Estimated by a model fitted to DFT

At the estimated HSE06 level, the Ti_Ga-Ti_Ga pair in wurtzite GaN (P63mc) shows a binding energy (positive if they attract) (Ti_Ga(0) + Ti_Ga(+1) → Ti_Ga–Ti_Ga(+1)) of 0.23 eV.
At the surrogate HSE06 level, Si on As's site next to Ta on Ga's site in zinc-blende GaAs (F-43m) shows a reaction energy gain for Si_As(-1) + Ta_Ga(0) → Si_As–Ta_Ga(-1) of 0.1 eV.